These calculated values have been blurred a little, so none is exact.

The approximate HSE06 pair binding energy (positive = bound) for neutral pair from neutral constituents for Cu on Zn's site next to Li on Zn's site in wurtzite ZnO (P63mc) (remark: a level of Li_Zn(0) may be missing; Li_Zn probably holds its hole too weakly here) is about 0.71 eV.
Q: What is the approximate r2SCAN E_mig within the (0 0 1) plane for Ti-vacancy-assisted migration of Ti-site Mg in hcp titanium (P6_3/mmc)? A: about 0.45 eV.
With exchange and correlation described by approximate HSE06 with spin–orbit coupling, the ΔSBH for electrons for Al for Si in plane 1 (site 5, with 1 Ti and 4 Si as neighbours) at a contact of amorphous Ti0.50Si0.50 on Si, wide sample 6 is 0.12 eV.
The segregation energy from bulk GaAs for magnesium sitting on aluminum or gallium sites where the Al0.25Ga0.75As layer meets the underlying GaAs(001) (0.78×10¹⁴ per cm²), according to approximate r2SCAN, is -0.01 eV.
The table lists the approximate r2SCAN+rVV10 with HSE06 band edges n-SBH for a film of fcc Co(110) on orthorhombic PtO2(010) (remark: this method failed a lab check: a barrier's change between two metals on one substrate) as 1.57 eV.
The pair binding energy (positive = bound) for neutral pair from neutral constituents for the Mg–Li complex (Mg_Si–Li_i) in α-quartz silica (remark: the host may rearrange around Mg_Si(0)), according to approximate HSE06, is 7.0 eV.
Entry for the orthorhombic Pb2OClF(010)/tetragonal InGaAs2(001) [zincblende (100)] heterojunction: approximate r2SCAN+rVV10 with HSE06 band edges VBM of Pb2OClF relative to InGaAs2 = -2.7 eV.
We report the approximate r2SCAN energy on the substitutional site in the first atomic layer of Si relative to the main interface site for lead occupying Ge or Si lattice sites at the interface of Si0.75Ge0.25 on (110)-oriented silicon (1.19×10¹⁴ per cm²) (remark: the alloy is an ordered stand-in) as about -0.02 eV.
At the approximate HSE06 level, the interface segregation energy E_seg with respect to bulk Si for an interstitial sodium impurity at the film-substrate interface of Si0.5Ge0.5 on Si(110) (1.19×10¹⁴ per cm²) (remark: the alloy is an ordered stand-in) is -0.2 eV.
Within the approximate r2SCAN approximation, the segregation energy from bulk GaAs for the In0.25Ga0.75As/GaAs(001) heterostructure with an interfacial As atom replaced by Sb (1.56×10¹⁴ per cm²) takes the value 0.01 eV.
Approximate HSE06 | the Te–Te complex (Te_Si–Te_Si) in c-silicon | pair binding energy (positive = bound) for (Te_Si–Te_Si)[0] formed from Te_Si[0] + Te_Si[0] | about 1.14 eV
The (0/+) charge transition level above the VBM obtained with approximate HSE06 for the Hf–Zr complex (Hf_Al–Zr_Al) in corundum (aluminum oxide) is 6.03 eV.
